amorphous Si53Al38La9 oxynitride with 10% N
functional: ML-DFT (r2SCAN)
remark: a learned potential made the glass
formation energy per atom: -2.85 eV atom⁻¹